Estimates, from a fitted model

For each compound: ML-estimated refractive index n; ML-estimated point of fusion [K]; ML-estimated fundamental gap [eV]
Ba3LaGaO6: 2.01, 1904, 4.6
KCoAsHO5: 1.76, 1048, 2.4
CaZrC2O6: 1.77, 1535, 5.1
Rb2Mg2Cr9Cu3O24: 2.57, 1573, 0.8
AlCl2.7Br0.3: 1.65, 429, 6.4
Cs2KGaF6: 1.45, 1133, 8.6
KHgCl3(H2O)2: 1.64, 469, 4.2
ZnPbF4: 1.66, 980, 5.7
MnSbS2N: 3.14, 997, 1.4
La0.01Bi0.99ClO: 2.32, 968, 3.3
ZrH2S2N6: 2.02, 642, 3.5
Sn0.36Pb2.64O4: 2.44, 1029, 2.5
monoclinic AgTa(PO4)2 (C2/m, no. 12): 1.78, 1290, 3.7
tetragonal Bi0.0105Fe1.0395Mn0.01Ge0.96H6O6 (P42/n, no. 86): 1.71, 743, 3.1
Rb2YF5: 1.39, 1166, 9.7
NaCr(SiS3)2: 2.43, 1212, 1.7
K2SiBr6: 1.79, 714, 3.7
Al0.46Sc0.54N: 2.54, 2405, 3.2
Sr4SnRuO8: 2.10, 1916, 1.1
Al2Ba3O6: 1.82, 1856, 5.3
La0.04B1.96O3: 1.60, 961, 6.0
ZrY2Ge3O11: 1.88, 1845, 5.3
ordered Ba0.2Ca0.8Se: 2.28, 2131, 3.6
Ca3Fe2Si6O18: 1.74, 1561, 3.3